Estimated by a model fitted to DFT

With ML-predicted HSE06, we obtain for an extra Co atom between lattice sites and the Br-on-O substitution side by side in alpha-Al2O3 (space group R-3c) a binding energy (positive if they attract) (Br_O(+1) + Co_i(0) → Br_O–Co_i(+1)) of 0.45 eV.
With estimated HSE06, we obtain for the 1NN complex of an extra K atom between lattice sites with the H_i defect in β-Ga2O3 a binding energy (positive if they attract) (Fermi level at the host's own trapped hole's level) of -0.21 eV.
Calculations on a single Fe interstitial paired with Ti occupying one Sn site at nearest-neighbour distance in rutile SnO2 (space group P42/mnm) with ML-HSE06 yield a binding energy with the Fermi level at the conduction band's bottom of 0.27 eV.
With ML-estimated HSE06, we obtain for the N_O-Si_In complex in InGaZnO4 (space group P2/m) (an ordered alloy) a binding energy (positive if they attract) (N_O(-1) + Si_In(+1) → N_O–Si_In(0)) of 0.61 eV.
With surrogate HSE06, we obtain for a complex of Li in place of one Hf atom and Mo on the Hf site in monoclinic HfO2 (space group P21/c) a binding energy for E_F pinned at the conduction band's bottom of -0.77 eV.
With ML-estimated HSE06, we obtain for the nearest-neighbour configuration of S occupying one N site and Ti occupying one Ga site in wurtzite GaN a binding energy with the Fermi level at mid-gap of -0.55 eV.
With estimated HSE06, we obtain for a nearest-neighbor pair of Mn in place of one La atom and B at a La site in hexagonal La2O3 (space group P-3m1) (remark: shallow levels aren't counted) a (+4/+3) level measured from the valence band maximum of 0.27 eV.
Calculations on N substituting for C immediately neighbouring the Mg-on-Si substitution in 3C-SiC with surrogate HSE06 yield a defect-pair binding energy for Mg_Si(-2) + N_C(+1) → Mg_Si–N_C(-1) of 2.03 eV.